Approximate values from a learned model (not calculations):

CaTi<sub>0.5</sub>Hf<sub>0.5</sub>O<sub>3</sub>/SrSn<sub>0.75</sub>Hf<sub>0.25</sub>O<sub>3</sub> interface, (001) orientation, at the in-plane lattice constant of SrGeO<sub>3</sub> by an ML model of a dielectric-dependent hybrid + spin-orbit coupling (remark: this method failed a lab check) → VBO (first layer relative to the second layer) 0.6 eV
β-Ga<sub>0.75</sub>Al<sub>1.25</sub>O<sub>3</sub>/β-Ga<sub>0.5</sub>Al<sub>1.5</sub>O<sub>3</sub> interface, (−201) orientation, at the in-plane lattice constant of β-AlIn<sub>0.5</sub>Ga<sub>0.5</sub>O<sub>3</sub> by an ML model of a dielectric-dependent hybrid + spin-orbit coupling (remark: this method failed a lab check) → VBO (first layer relative to the second layer) 0.1 eV